Estimates from a network trained on simulations for materials that may not exist (not simulated directly):

Compound, Functional, Remark, Electron barrier [eV]
Ru(0001)/1L-PdSe2, ML-r2SCAN+rVV10 with HSE06 band edges, this method failed a lab check, 1.1
monolayer ZrS3 on Rh(111), ML-r2SCAN+rVV10 with HSE06 band edges, this method failed a lab check, 0.3
Ag(100)/1L-GeS, ML-r2SCAN+rVV10 with HSE06 band edges, this method failed a lab check, 0.8
Ti2CCl2/1L-α-In2Se3 (octahedral In down), ML-r2SCAN+rVV10 with HSE06 band edges, this method failed a lab check, -0.1
Ru(10-10)/1L-PtSe2, ML-r2SCAN+rVV10 with HSE06 band edges, this method failed a lab check, 1.3
Ta(110)/1L-SnO, ML-r2SCAN+rVV10 with HSE06 band edges, this method failed a lab check, 1.6
Ga(010)/1L-SnS, ML-r2SCAN+rVV10 with HSE06 band edges, this method failed a lab check, 0.9
IrO2(110)/1L-WSe2, ML-r2SCAN+rVV10 with HSE06 band edges, this method failed a lab check, 1.7
Ti2CCl2/1L-TiS3, ML-r2SCAN+rVV10 with HSE06 band edges, this method failed a lab check, 0.3
Pb(111)/1L-BiOBr, ML-r2SCAN+rVV10 with HSE06 band edges, this method failed a lab check, -0.4
Co(0001)/1L-SnSe2, ML-r2SCAN+rVV10 with HSE06 band edges, this method failed a lab check, 0.1
NbS2/1L-ZrNCl, ML-r2SCAN+rVV10 with HSE06 band edges, this method failed a lab check, 1.7
Fe(110)/1L-α-In2Se3 (octahedral In down), ML-r2SCAN+rVV10 with HSE06 band edges, this method failed a lab check, 0.0
ZrSiS/1L-WS2, ML-r2SCAN+rVV10 with HSE06 band edges, this method failed a lab check, 1.1
NiAl(110)/1L-BiOCl, ML-r2SCAN+rVV10 with HSE06 band edges, this method failed a lab check, 0.0
Ni(110)/1L-Sb2Te3, ML-r2SCAN+rVV10 with HSE06 band edges, this method failed a lab check, -0.2
Tl(0001)/1L-ZrS3, ML-r2SCAN+rVV10 with HSE06 band edges, this method failed a lab check, 0.0
ZrSiS/1L-GaS, ML-r2SCAN+rVV10 with HSE06 band edges, this method failed a lab check, 1.3
HfSiS/1L-WSSe (Se side down), ML-r2SCAN+rVV10 with HSE06 band edges, this method failed a lab check, 1.5
monolayer PdSe2 on WSi2(110), ML-r2SCAN+rVV10 with HSE06 band edges, this method failed a lab check, 0.9
TaN(110)/1L-ZrS3, ML-r2SCAN+rVV10 with HSE06 band edges, this method failed a lab check, -0.1
Zn(0001)/1L-GeS, ML-r2SCAN+rVV10 with HSE06 band edges, this method failed a lab check, 0.9
monolayer WS2 on TiS2, ML-r2SCAN+rVV10 with HSE06 band edges, this method failed a lab check, 1.9
Pt(111)/1L-arsenene, ML-r2SCAN+rVV10 with HSE06 band edges, this method failed a lab check, 0.9
monolayer GaSe on Ag(110), ML-r2SCAN+rVV10 with HSE06 band edges, this method failed a lab check, 0.5
monolayer WSSe (Se side down) on TiS2, ML-r2SCAN+rVV10 with HSE06 band edges, this method failed a lab check, 2.0
VN(100)/1L-GaSe, ML-r2SCAN+rVV10 with HSE06 band edges, this method failed a lab check, 0.5
monolayer ZrSe3 on Cu(110), ML-r2SCAN+rVV10 with HSE06 band edges, this method failed a lab check, 0.3
Rh(111)/1L-SnS2, ML-r2SCAN+rVV10 with HSE06 band edges, this method failed a lab check, 0.4
Co(0001)/1L-SnSe, ML-r2SCAN+rVV10 with HSE06 band edges, this method failed a lab check, 0.7
monolayer Bi2Se3 on TaN(100), ML-r2SCAN+rVV10 with HSE06 band edges, this method failed a lab check, -0.8
Ta(100)/1L-ZrSe2, ML-r2SCAN+rVV10 with HSE06 band edges, this method failed a lab check, 0.5